crystal, space group, functional, remark, result
monoclinic Ti3NbCu3GeO12, Cc, ML-HSE06 hybrid DFT, -, static dielectric constant 33.8
Ta-terminated TaN (0001) (tungsten carbide type) with a Rh (111) overlayer, -, ML-r²SCAN+rVV10, this method failed a lab check, work of separation 6.50 J/m2
monoclinic In2ThSe3, P21/m, ML-r²SCAN+rVV10, -, hole mass 0.55 m0
monoclinic Co3Ni3Pt8, C2/m, ML-r2SCAN meta-GGA, -, intrinsic resistivity at 300 K 9.1 uOhm cm